Estimated by a model fitted to DFT

{"formula": "θ-Al2O3", "case": "As on O's site next to Hf on Al's site", "xc": "surrogate HSE06", "remark": "shallow levels aren't counted", "+1/0 level, VBM-referenced [eV]": 2.46}